Machine-learning estimates, not calculations

Calculations on a nearest-neighbor pair of a Na_i interstitial and a chlorine interstitial in silicon with ML-HSE06 yield a binding energy evaluated at the conduction band's bottom of 0.6 eV.
With surrogate HSE06, we obtain for the Zr_Al substitutional defect immediately neighbouring one Ta atom in place of a host Al atom in wurtzite AlN a binding energy (attraction positive) for Ta_Al(-1) + Zr_Al(-1) → Ta_Al–Zr_Al(-2) of 1.49 eV.
With ML-estimated HSE06, we obtain for As on Si's site next to Cl on C's site in 3C-SiC a defect-pair binding energy for As_Si(+1) + Cl_C(+1) + 2 e⁻ → As_Si–Cl_C(0) of 0.91 eV.
With surrogate HSE06, we obtain for the nearest-neighbour pair of one P atom in place of a host Ga atom and one Co atom in an interstitial position in wurtzite GaN (P63mc) a binding energy associated with P_Ga(+2) + Co_i(+1) → P_Ga–Co_i(+3) of -0.92 eV.
Calculations on the F_i-Na_i complex in monoclinic HfO2 (P21/c) with ML-estimated HSE06 yield a defect-pair binding energy for F_i(0) + Na_i(+1) → F_i–Na_i(+1) of 0.45 eV.
With ML-HSE06, we obtain for Te in place of one P atom beside an O atom occupying a P site in zinc-blende InP a binding energy for E_F pinned at the valence band's top of -0.1 eV.
Calculations on the Al_Ga-Fe_Ga complex in beta-Ga2O3 (C2/m) with surrogate HSE06 yield a complex binding energy, Al_Ga(0) + Fe_Ga(-1) → Al_Ga–Fe_Ga(-1) of 0.01 eV.
With ML-HSE06, we obtain for Ge in place of one C atom next to a Li atom at an interstitial site in diamond an energy lowering upon pairing, Ge_C(0) + Li_i(+1) → Ge_C–Li_i(+1) of 0.27 eV.
Calculations on Ga on Al's site next to interstitial Ni in theta-Al2O3 with ML-HSE06 yield a pair binding energy (Ga_Al(0) + Ni_i(+2) → Ga_Al–Ni_i(+2)) of 0.02 eV.
Calculations on the Cl_O-Na_Mg complex in MgO (Fm-3m) with ML-HSE06 yield a Fermi-level-dependent binding energy at mid-gap of 0.65 eV.
With surrogate HSE06, we obtain for the F_Te-Y_Cd complex in cubic CdTe a binding energy (positive if they attract) (Fermi level at the conduction band's bottom) of 0.88 eV.
With ML-HSE06, we obtain for the As_Si substitutional defect with a single Ni interstitial as its nearest neighbour in SiGe, ordered as zinc blende (the real alloy is random) a binding energy of the complex formed via As_Si(+1) + Ni_i(0) + e⁻ → As_Si–Ni_i(0) of 0.08 eV.
Calculations on substitutional Cd on the Zr site paired with Sc at a site normally held by Hf at nearest-neighbour distance in Hf0.5Zr0.5O2 in hafnia's polar orthorhombic form, with Hf and Zr in alternate (001) planes with estimated HSE06 yield a binding energy for Cd_Zr(0) + Sc_Hf(-1) → Cd_Zr–Sc_Hf(-1) of 0.46 eV.
With estimated HSE06, we obtain for Ti substituting for La immediately neighbouring substitutional Te on the O site in hexagonal La2O3 a pair binding energy at total charge +3 of 1.03 eV.
Calculations on Sn on Zn's site next to interstitial Cu in zinc-blende ZnSe (F-43m) with ML-estimated HSE06 yield a binding energy in the neutral charge state of 0.48 eV.
Calculations on Ca on Si's site next to interstitial O in β-Si3N4 with ML-HSE06 yield an energy gain upon Ca_Si(+1) + O_i(0) → Ca_Si–O_i(+1) of 1.74 eV.